1. Ag$_{2}$F(10$\bar{1}$0) [P$\bar{3}$m1]/NaCl(100) [Fm$\bar{3}$m] interface: ML-r2SCAN+rVV10 with HSE06 band edges (remark: this method failed a lab check) Schottky barrier height for holes 3.3 eV